{"compound": "monoclinic Be3(PO4)2·2H2O", "space_group": "C2/c", "method": "ML-r²SCAN", "optical permittivity ε_opt": 2.4}
{"compound": "triclinic Ga4Sc4S11", "space_group": "P1", "method": "ML-r²SCAN", "high-frequency dielectric constant ε_∞ (r2SCAN)": 6.7}
{"compound": "rhombohedral Al6ZrMg2HfN10", "space_group": "R3", "method": "ML-r²SCAN", "high-frequency dielectric constant ε_∞ (r2SCAN)": 5.1}
{"compound": "monoclinic Cd3SeS2", "space_group": "Cc", "method": "ML-r²SCAN", "optical permittivity ε_opt": 5.9}
{"compound": "tetragonal ZrTb4Ca2Se10", "space_group": "I4/mmm", "method": "ML-r²SCAN and r²SCAN+rVV10", "optical permittivity ε_opt": 7.5}
{"compound": "tetragonal PbBaNa2O4", "space_group": "I-42m", "method": "ML-HSE06", "optical permittivity ε_opt": 3.5}
{"compound": "rhombohedral HfRaO3", "space_group": "R3c", "method": "ML-r²SCAN", "high-frequency dielectric constant ε_∞ (r2SCAN)": 4.4}
{"compound": "Ba2La2O7", "space_group": "Imma", "method": "ML-r²SCAN", "optical permittivity ε_opt": 3.9}
{"compound": "monoclinic BiY2Li2SbS7", "space_group": "Cm", "method": "ML-HSE06", "optical permittivity ε_opt": 7.3}
{"compound": "triclinic CsYSO3Br2", "space_group": "P-1", "method": "ML-r²SCAN", "optical permittivity ε_opt": 2.8}
{"compound": "monoclinic MoTaMg2O6", "space_group": "C2/m", "method": "ML-r²SCAN+U and HSE06", "optical permittivity ε_opt": 4.4}
{"compound": "orthorhombic O2HfF5", "space_group": "Cmmm", "method": "ML-HSE06", "optical permittivity ε_opt": 3.5}
{"compound": "rhombohedral PdAs2S4", "space_group": "R-3m", "method": "ML-r²SCAN", "high-frequency dielectric constant ε_∞ (r2SCAN)": 19}
{"compound": "C13H9AgN4O3", "space_group": "Cc", "method": "ML-r²SCAN", "optical permittivity ε_opt": 3.3}
{"compound": "rhombohedral ordered Ba0.2Ca0.8O", "space_group": "R-3m", "method": "ML-HSE06", "optical permittivity ε_opt": 3.5}
{"compound": "rhombohedral Hg4Cd8Zn3Te15", "space_group": "R3m", "method": "ML-r²SCAN", "high-frequency dielectric constant ε_∞ (r2SCAN)": 9}
{"compound": "tetragonal SnHg2GeP4", "space_group": "I-4", "method": "ML-HSE06", "optical permittivity ε_opt": 13}
{"compound": "tetragonal InLiF4", "space_group": "I41/a", "method": "ML-r²SCAN", "optical permittivity ε_opt": 2.3}
{"compound": "monoclinic PtY2Se4", "space_group": "P21/c", "method": "ML-r²SCAN", "optical permittivity ε_opt": 10}
{"compound": "cubic CaY2Se4", "space_group": "Fd-3m", "method": "ML-r²SCAN and r²SCAN+rVV10", "optical permittivity ε_opt": 5.2}
{"compound": "ZrW2O8", "space_group": "P-31c", "method": "ML-HSE06", "optical permittivity ε_opt": 3.4}
{"compound": "triclinic ZrKF5", "space_group": "P-1", "method": "ML-PBE0", "optical permittivity ε_opt": 2.1}
{"compound": "tetragonal Al2CuAgSe4", "space_group": "I-42m", "method": "ML-r²SCAN", "optical permittivity ε_opt": 6.7}
{"compound": "Sr2Ca3Mn3F16", "space_group": "I41/amd", "method": "ML-r²SCAN+U and HSE06", "optical permittivity ε_opt": 2.1}